Neural-network predictions for possibly hypothetical materials (not calculations):

trigonal CaCd₂As₂(0001)/monoclinic HfSe₃(001) stack by ML-r2SCAN+rVV10 → interface dipole -0.91 eV
Ga₇Te₁₀ (R32, no. 155), temperature: 300 K by ML-DFT (r2SCAN) → tunnelling percent of conductivity 8.8
Cu₃Ho₃Sb₄ (I4̄3d, no. 220) by ML-r2SCAN+rVV10 → isochoric specific heat at 298 K 0.205 J/(g K)
PdCu on N-terminated diamond(001) by ML-r2SCAN with HSE06 band edges (remark: this method failed a lab check) → hole barrier 2.03 eV
SmCsSiS₄ (P2₁2₁2₁, no. 19), temperature: 300 K by ML-r2SCAN+rVV10 → four phonon percent of heat carrying phonons scattering 9.8
CoSO₄ (Pnma, no. 62) by ML-r2SCAN+U and HSE06 → strongest infrared line 1050 cm-1
ZrHf₃ (Pm3̄m, no. 221) by ML-DFT (r2SCAN) → permittivity at 633 nm (ε1) -5.5
NaCuCO₃Cl (P6̄2m, no. 189), temperature: 300 K by ML-DFT (r2SCAN) → frequency below which heat is carried (50%) 55.8 cm-1
ZnPdMg₂Sr (P4/mmm, no. 123) by ML-DFT (r2SCAN) → Debye temperature 251 K
In₂As₂O₇ (C2/m, no. 12), (110) surface plane, from the bulk band edges by ML-hybrid DFT (HSE06) → electron affinity 4.08 eV
Er(OH)2Cl (P21/m) by ML-r2SCAN and r2SCAN+rVV10 → ionic permittivity 6.1
Zn₂AgMgBa (Imm2, no. 44) by ML-DFT (r2SCAN) → plasmonic quality −ε1/ε2 at 633 nm 1.32
RuIr₃CaO₉ (I4, no. 79) by ML-DFT (r2SCAN) → elastic constant (C44) 67.4 GPa
UO₂Br₂ (Cc, no. 9) by ML-r2SCAN+rVV10 → density 5.78 g/cm³
SrSO₄ (Pnma, no. 62) by ML-r2SCAN+U and HSE06 → strongest infrared line 1094 cm-1
Ba2YPt4Al3 (P-3) by ML-DFT (r2SCAN) → resistivity times mean free path along best axis 14.8 ×10⁻¹⁶ Ω m²
RbZr2SnPRuS3 (R-3m) by ML-DFT (r2SCAN) → states at Fermi level 0.280 per eV per atom
Ga₂Ir₃Pd₃ (Pmmm, no. 47) by ML-DFT (r2SCAN) → permittivity at 633 nm (ε1) -3.4
Rh₃AgCo₆Fe₂Zn₁₂ (Cm, no. 8) by ML-DFT (r2SCAN) → elastic constant (C66) 70.7 GPa
Pt₂FeV₃NaO₁₃ (C2, no. 5) by ML-r2SCAN+U → distance to the next conduction band of its spin 0.04 eV
In2Ga (I4/mmm) by ML-DFT (r2SCAN) → vibrational free energy (200 K) -37.7 meV/atom
GeVSe3 (P21/m) by ML-r2SCAN+rVV10 → universal anisotropy index 2.74
CuSr₂Si₆ (Amm2, no. 38) by ML-DFT (r2SCAN) → reflectance (633 nm) 55.0 %
In₆Ra₈O₁₇ (C2/m, no. 12) by ML-r2SCAN shifted to the HSE06 gap → birefringence at 589 nm 0.069